* ORb₃Se₃V (Pnma, #62): ML-r2SCAN, quasi-harmonic to first order mean linear thermal expansion at 300 K by r2SCAN 26.6 10⁻⁶/K
* CrTc₂Ti₃ (P4/mmm, #123): ML-r²SCAN predicted band gap 0.00 eV